Estimates, from a fitted model

Columns: ML-estimated Young's modulus E [gigapascals]; ML-estimated thermal conductivity [W/(m K)]
Mg2.4Sr0.6AlN = 112 11.2
VHf2C2 = 298 25.1
Ti2AlC0.35N0.65 = 291 27.3
Na9Co3As5 = 40.3 1.68
Ti7V3O7N3 = 284 5.8
CHf4N4Ta = 418 24.3
Ga0.6Sn0.4Rh = 167 21.6
Ta0.55Zr0.45C = 498 37.3
SrSe6 = 29.8 0.83
Ta5Ti3O0.02 = 106 12.7
La2Te0.08C2.486 = 98 2.63
Mn1.3Co0.7Si = 252 5.9
GaCu(InN)4 (space group P-43m) = 140 7.0
FeCoAlB2 (space group Cmmm) = 281 14.9
IrCrNi = 327 32.1
Nb0.57Cr2.43 = 239 32.9